Values estimated by a neural network for materials that may not exist (not calculations)

[ML-r2SCAN with HSE06 band edges] tetragonal TaAcO4 in #88, Ac_i center (remark: further charges may be stable): (+1/0) level relative to the valence band maximum = 4.94 eV